Machine-learning estimates, not calculations

When an extra O atom between lattice sites adjacent to a vacancy on the Hf sublattice in monoclinic HfO2 (P21/c) is calculated with ML-predicted HSE06, the complex binding energy for total charge -6 is -0.61 eV.
When Bi at a site normally held by Si next to Ti substituting for Si in 4H-SiC is calculated with ML-predicted HSE06, the binding energy with the Fermi level at mid-gap is 0.08 eV.
When a nearest-neighbor pair of an extra, interstitial H atom and interstitial Cu in alpha-quartz SiO2 (P3221) is calculated with ML-estimated HSE06, the stabilization energy of the pair in Cu_i(+1) + H_i(+1) → Cu_i–H_i(+2) is -1.08 eV.
When the Al_Zr-Ge_Zr complex in HfZrO4 (Pc) (an ordered alloy) is calculated with ML-HSE06, the defect-pair binding energy for Al_Zr(0) + Ge_Zr(0) → Al_Zr–Ge_Zr(0) is 0.4 eV.
We ran estimated HSE06 on one Al atom in place of a host Ga atom directly beside substitutional Al on the Ga site in ZB GaAs and found that its binding energy of the complex formed via Al_Ga(0) + Al_Ga(0) → Al_Ga–Al_Ga(0) is -0.04 eV.
When interstitial Cu beside substitutional Ge on the Zr sublattice in monoclinic ZrO2 is calculated with surrogate HSE06, the binding energy in the neutral charge state is 1.64 eV.
We ran surrogate HSE06 on B on the Al site paired with a Cr_i interstitial in theta-Al2O3 and found that its binding energy (positive if they attract) (between neutral defects) is 0.98 eV.
We ran ML-HSE06 on a nearest-neighbor pair of the zinc vacancy and scandium substituting for indium in InGaZnO4 (P2/m) (an ordered alloy) and found that its binding energy (positive if they attract) (Fermi level at the valence band's top) is -0.06 eV.
When the 1NN complex of the Sr-on-Ga substitution with K at an interstitial site in wurtzite GaN is calculated with ML-estimated HSE06, the binding energy of the complex formed via Sr_Ga(-1) + K_i(+1) → Sr_Ga–K_i(0) is 0.65 eV.